# ML estimates for real and hypothetical materials (not first-principles results)

ML-r2SCAN shifted to the HSE06 gap run on Li3GaF6 in P2_1/c, No. 14 finished: long-wavelength refractive-index anisotropy = 0.0045
ML-r²SCAN run on Ti3HfO8 in P2, No. 3 finished: maximum longitudinal piezoelectric coefficient e33* = 2.74 C m⁻²
ML-r²SCAN run on BaLa3P2AuO3 in P-1, No. 2 finished: vibrational Helmholtz free energy at 298 K = -16 meV/atom
ML-r2SCAN with spin–orbit coupling run on RaScAuS3 in Cmcm, No. 63 finished: spin-splitting energy ΔE (VB) = 0.00 meV
ML-r²SCAN run on Hf6CuAl2 in P-62m finished: universal anisotropy index (5G_V/GR + KV/KR − 6) = 0.143
ML-r²SCAN run on Dy2Fe2Pb in Pc finished: reflectivity (633 nm) = 51.8 %
ML-r2SCAN+rVV10 run on La4Mg16Sb12AsN in R-3m finished: stiffness coefficient c33 = 91 GPa
ML-r²SCAN run on La3CoAg2 in P4/mmm, No. 123 finished: reflectivity (650 nm) = 51.2 %